ML-DFT (r2SCAN) predicts that the (10-13) surface of Pr2CF2 in P-3m1 (remark: 4f levels left out) has an E_vac − E_VBM of 3.48 eV.
ML-DFT (r2SCAN) predicts that the crystalline HfZrN2/a-ZrO2 interface (remark: a learned potential made the glass) has an unrelaxed Wad of 2.41 J/m2.
ML-HSE06 + spin-orbit coupling gives the Ga0.25In0.75As–In0.1875Al0.8125As0.625Sb0.375 heterointerface, coherently strained to (001)-oriented GaSb (remark: this method failed a lab check) a VBO (first layer relative to the second layer) of 0.03 eV.
ML-r2SCAN+rVV10 predicts that amorphous Fe53Ta47 oxide (remark: a learned potential made the glass) has a ΔE_form of -2.64 eV per atom.
ML-DFT (r2SCAN) gives a solid solution of niobium in iridium at a temperature of 400 K a GB segregation free energy of -0.37 eV.
ML-DFT (r2SCAN) gives Ag3Ta on amorphous HfO2 (remark: a learned potential made the glass) an unrelaxed Wad of 0.79 J/m2.
an ML model of a dielectric-dependent hybrid + spin-orbit coupling predicts that the BiLu0.25Al0.75O3–PbGeO3 heterointerface, coherently strained to (001)-oriented SrTiO3 (remark: this method failed a lab check) has a CBO (second layer relative to the first layer) of -1.99 eV.
ML-r2SCAN with hybrid band edges gives amorphous Ti0.8Al0.2O1.9 on InSb (remark: a learned potential made the glass; this method failed a lab check) a conduction-edge offset (insulator relative to the semiconductor) of 1.87 eV.
an ML model of the study of a defect (r2SCAN, against HSE06's band edges) gives interstitial H in Cu2HgSiTe2S2 in C2 (remark: further charges may be stable) an E_f(defect) at EF = (EV + EC)/2 for the most favorable chemical potentials of 1.53 eV.
ML-r2SCAN with HSE06's shift predicts that Se-S-Ga glass (40 at.% S and 13 at.% Ga, balance Se) (remark: a learned potential made the glass; this method failed a lab check) has a predicted optical band gap Eg from the Tauc plot of 1.48 eV.
ML-DFT (r2SCAN) gives Pt2Fe2Ga3TiHf3 in #156 an incompressibility of 154 GPa.
ML-r2SCAN+rVV10 with HSE06 band edges predicts that As at the P position in AgP15 in #2 (at the chemical potential limit most favorable to the defect) (remark: further charges may be stable) has a formation energy (EF = Eg/2) of -0.09 eV.
ML-DFT (r2SCAN) predicts that NaInZrO3 in P21/c has a predicted VBM–CBM gap of 1.42 eV.
ML-DFT (r2SCAN) predicts that LaHf2Al8Co5Sn3 in Imm2 has an ωp of 2.18 eV.
ML-DFT (r2SCAN) gives the InHf2ScC (001) surface in #123 a workfunction of 3.49 eV.
ML-DFT (r2SCAN) gives Ga2AuInZr2 in #156 an ωp of 2.09 eV.
an ML model of a dielectric-dependent hybrid + spin-orbit coupling gives the Bi0.5La0.5InO3–KNb0.75Ta0.25O3 heterointerface, coherently strained to (001)-oriented BaHf0.75Ti0.25O3 (remark: this method failed a lab check) a VBO (first layer relative to the second layer) of 0.38 eV.
ML-DFT (r2SCAN) predicts that Al2BaO4 in #166 has an incompressibility of 91 GPa.
ML-r2SCAN+rVV10 gives LaZrON glass (35.9 at.% La, 4.4 at.% Zr, 53.7 at.% O and 6 at.% N) (remark: a learned potential made the glass) a dens. of 6.10 g/cm³.
ML-PBEsol+U gives RuYO3 in #62 a low-frequency dielectric constant of 19.7.
ML-RPBE predicts that the (212) surface of Sn13Ge2 in P-1 has a surface energy γ of 0.41 J/m2.
ML-hybrid DFT (HSE06) gives NiRbGe3O9 in #146 a predicted VBM–CBM gap of 2.02 eV.
ML-r2SCAN+rVV10 with HSE06 band edges predicts that a cubic YPt3(100)/SiO2(101) [P4_12_12] Schottky contact (remark: this method failed a lab check) has a Schottky barrier height for electrons of 3.13 eV.
ML-DFT (r2SCAN) predicts that Y4Ga5B6Rh24 in #166 has an ωp of 2.77 eV.